Approximate values: calculated results with some random noise added.

Entry for a complex of a Si substitutional on Al and a Hf substitutional on Al in α-Al2O3: approximate HSE metastable transition level below conduction band (+1/0) = about 3.1 eV.
Approximate HSE | a complex of a missing C atom and an O substitutional on C in 4H-SiC | metastable transition level below conduction band (+3/+2) | about 2.4 eV
Modelling a complex of a Nb substitutional on Sn and a N substitutional on O in rutile SnO2 (#136) with approximate HSE, one finds that the metastable transition level below conduction band (+4/+3) is 2.41 eV.
When N on O's site next to interstitial F in monoclinic ZrO2 (P21/c) (remark: N_O–F_i(+4) can rearrange into a lower defect; the host may rearrange around N_O–F_i(+4); N_O–F_i can rearrange into a lower defect) is treated with approximate HSE, the metastable transition level below conduction band (+5/+4) is about 4.51 eV.
The approximate HSE value of the metastable transition level below conduction band (-3/-4) for Sc on Hf's site next to Ta on Hf's site in HfZrO4 (Pc, an ordered alloy) (remark: some electrons of Sc_Hf–Ta_Hf(-4) may be the host's own) is about 0.5 eV.
The approximate HSE number for the metastable transition level below conduction band (0/-1) of a complex of an O substitutional on P and a Cd substitutional on Ga in GaP is 0.4 eV.
In the case of a complex of a Cd substitutional on Ga and a C substitutional on N in GaN, the metastable transition level below conduction band (+3/+2) from approximate HSE is 2.8 eV.
Estimated metastable transition level below conduction band (0/-1) for interstitial H next to interstitial O in HfZrO4 (Pc, an ordered alloy) (approximate HSE): 3.8 eV.
If you need the metastable transition level below conduction band (+1/0) for a complex of a F substitutional on O and a F substitutional on O in alpha-BeO, approximate HSE gives 2.41 eV.
At the approximate HSE level, the metastable transition level below conduction band (-2/-3) for a complex of a N substitutional on O and a Ge substitutional on La in A-La2O3 (remark: the host may rearrange around Ge_La–N_O(-2)) is about 0.99 eV.
[approximate HSE] The metastable transition level below conduction band (+2/+1) for a complex of a Sn substitutional on Ga and a N substitutional on O in ZnGaInO4 (#10, ordered alloy phase) is 2.45 eV.
The approximate HSE metastable transition level below conduction band (+1/0) for Hf on In's site next to interstitial O in InGaZnO4 (P2/m, an ordered alloy) is 0.24 eV.
We consider a complex of a missing P atom and a N substitutional on P in GaP (remark: N_P–v_P can rearrange into a lower defect), for which the approximate HSE metastable transition level below conduction band (+1/0) is 0.90 eV.
As for a complex of a Ge substitutional on Y and a Ge substitutional on Y in cubic Y2O3 (#206), the metastable transition level below conduction band (-2/-3) with approximate HSE comes out at -0.19 eV.
The approximate HSE data give the metastable transition level below conduction band (+4/+3) for N on O's site next to a vacancy of O in cubic Y2O3 (Ia-3) as about 4.6 eV.
The metastable transition level below conduction band (+3/+2) for Mg on Ga's site next to N on O's site in beta-Ga2O3 (C2/m), according to approximate HSE, is about 3.10 eV.
Result for a complex of a Sc substitutional on Zr and a C substitutional on O in baddeleyite (ZrO2), approximate HSE level, metastable transition level below conduction band (+2/+1): about 2.09 eV.
